| Formula | Space group | Case | Method | Remark | Result |
|---|---|---|---|---|---|
| Ca2AuBa | P4/nmm | neutral Ca vacancy, Ca-rich regime | ML-r2SCAN+rVV10 | - | E_f 1.03 eV |
| a-Hf0.8P0.2O2.1 gate dielectric on Si | - | - | ML-r2SCAN with hybrid band edges | a learned potential made the glass; this method failed a lab check | conduction band offset (Hf0.8P0.2O2.1 minus Si) 1.87 eV |
| Sc2Pd9Cu | P-31m | - | ML-r2SCAN meta-GGA | - | E_form -0.57 eV atom⁻¹ |
| MgScAlS4 | Imma | - | ML-HSE06 hybrid DFT | - | estimated band gap Eg 2.01 eV |
| CuYHf2N4 | P63/mmc | - | ML-HSE06 hybrid DFT | - | estimated band gap Eg 1.94 eV |
| BaPdHfSe3 | P-3 | Br incorporated on the Se sublattice | ML-HSE06 hybrid DFT | further charges may be stable | donor level (+1/0) above Ev 0.71 eV |
| InGaP2(110) with a PdCu3 overlayer | - | - | ML-r2SCAN with HSE06 band edges | this method failed a lab check | n-SBH 0.88 eV |
| Cs3(SeH)Se | P21/c | - | ML-r2SCAN meta-GGA | - | electron effective mass m* 0.38 m0 |
| Ca3Al2As4 | C2/c | V_Ca migration, ion charge: 2, path: the easiest | ML-r2SCAN+rVV10 on a learned potential's paths | - | migration barrier Em 0.92 eV |
| BaTa2O6 (barium metatantalate) | Pbcn | - | ML-r2SCAN meta-GGA | - | electron effective mass m* 3.4 m0 |
| Sb2O3 (antimony sesquioxide) | P21212 | - | ML-r2SCAN meta-GGA | - | compression modulus 20.2 GPa |
| glassy HfO2-TiO2-Ta2O5 (25.3 mol% TiO2 and 5.3 mol% Ta2O5, balance HfO2) | - | - | ML-r2SCAN with HSE06's shift | a learned potential made the glass; this method failed a lab check | estimated Tauc gap 4.34 eV |
| Al0.125Ga0.875P/GaAs0.3125P0.6875 on AlAs0.0625P0.9375(001) | - | - | ML-HSE06 + spin-orbit coupling | this method failed a lab check | valence band offset Ev(Al0.125Ga0.875P) − Ev(GaAs0.3125P0.6875) -0.27 eV |
| FeNi | P4/mmm | (101) surface plane | ML-RPBE | - | adsorption energy of OH calculated with the RPBE functional -0.35 eV |
| NaNiVO4 | P4122 | - | ML-r2SCAN meta-GGA | - | average linear thermal expansion coefficient at 300 K 11.0 10⁻⁶/K |
| KCeAuSe3 | Cmcm | Au on K's site, in the growth that favours it most | ML-r2SCAN with HSE06 band edges | further charges may be stable | defect formation energy at mid-gap 0.90 eV |
| LiFeC4O4 | P-43m | - | ML-r2SCAN+rVV10 | - | compression modulus 15.5 GPa |
| LaAu3Zn5 | P63/m | neutral Au vacancy, Au-rich regime | ML-r2SCAN meta-GGA | - | E_f 1.35 eV |
| Ti4O | R32 | - | ML-r2SCAN meta-GGA | - | average linear thermal expansion coefficient at 300 K 7.2 10⁻⁶/K |
| Sr29Sm2O32 | I4/mmm | neutral O vacancy, O-rich | ML-r2SCAN meta-GGA | - | E_f 6.72 eV |
| HfNi2GeO6 | P-1 | (001) surface plane | an ML model of the study of adsorption in HSE06 (starting from r2SCAN's structures) | - | energy of adsorption of OH from the Heyd–Scuseria–Ernzerhof (HSE06) functional 1.72 eV |
| La5Al | C2/m | - | ML-r2SCAN meta-GGA | - | elastic shear modulus 17.8 GPa |
| Ni5Nb3 | Cmmm | (221) surface plane | an ML model of the study of adsorption in HSE06+D4 (starting from r2SCAN's structures) | - | H adsorption energy (HSE06+D4) -1.11 eV |
| ScTaN2 | R-3m | - | ML-r2SCAN meta-GGA | - | estimated band gap Eg 0.00 eV |
| NaSr2(SO4)2(OH) | P3121 | H vacancy | ML-HSE06 hybrid DFT | further charges may be stable | donor level (+1/0) above Ev 0.79 eV |
| AlHf3Rh4 | Im-3m | - | ML-r2SCAN meta-GGA | - | compression modulus 190 GPa |
| MgV5CrCoC2 | P4/mcc | - | ML-r2SCAN meta-GGA | - | E_form -0.21 eV atom⁻¹ |
| tetragonal MgF2(100)/hexagonal BeO(10-10) interface | - | - | ML-r2SCAN+rVV10 | this method failed a lab check | interface separation energy 0.90 J m-2 |
| LaYCo4Si4 | P4/mmm | (103) surface plane | ML-BEEF-vdW, on RPBE's structures | - | E_ads(H) from BEEF-vdW -0.38 eV |
| amorphous SiO2/HfO2 with an oxide layer of 75% Y and 25% Sr | - | - | ML-r2SCAN meta-GGA | a learned potential made the glass; this method failed a lab check; the HfO2 is largely crystalline | gate threshold voltage shift -0.636 V |
| glassy Sc2O3-Y2O3-SiO2 (32.1 mol% Y2O3 and 11.3 mol% SiO2, balance Sc2O3) | - | - | an ML model of a learned potential | - | density 4.24 g cm⁻³ |
| glassy GeO2-Ga2O3 (29 mol% Ga2O3, balance GeO2) | - | - | ML-r2SCAN+rVV10 | a learned potential made the glass | Young's modulus of elasticity 72 GPa |